Estimates, from a fitted model

# ML-estimated thermal conductivity κ [W/m·K]; ML-estimated formation enthalpy per atom [eV/at.]; ML-estimated average volume per atom [Å³ per atom]; ML-estimated shear modulus G [GPa]
AlSe: 14 -0.98 24.3 18.1
CoBi2.8Sb0.2: 3.8 0.02 25.5 23.6
monoclinic CuScTe2O8 (P2/c, #13): 4.2 -1.69 12.07 60
Yb1.97Zn0.03O3: 4.9 -3.74 14.02 65
Mn2CaGa: 5.1 -0.23 19.34 35.8
Ca0.79Sr0.21F2: 4.2 -4.23 14.01 39.8
Cd6Mg3CsCl19: 1.0 -1.68 25.6 10.2
MgNaP: 4.5 -0.77 21.4 26.4
Ti6Tb2Dy4O21: 1.6 -3.63 11.89 96
NbCoS: 4.8 -0.75 13.98 84
Pr0.24Gd3.76Hf3O12: 2.0 -3.85 13.47 88
Cu3NbS3.81Se0.19: 3.5 -0.71 20.4 25.5
Gd3CrIn4O12: 2.9 -2.71 13.03 69
Pm-3m InH3: 12 0.34 13.55 15.1
CoZn3PrSb4: 9 -0.46 22.4 37.9
Tb3In2Se7I: 0.69 -1.49 26.6 23.5
K3AgTe2: 1.1 -0.97 39.9 7.3
BiCsTe2: 0.57 -0.63 40.3 14.4
Gd2S2.94Se0.06: 1.5 -2.33 22.4 37.4
Gd3GePO9: 1.9 -3.26 12.39 58
SrSi2Pt6: 22 -0.78 16.95 60
Sn2Lu2S7: 1.0 -1.31 22.1 30.9
Nd3Al5O12: 8 -3.62 11.36 102
P21/m AsCoYb2: 2.1 -0.83 21.3 32.6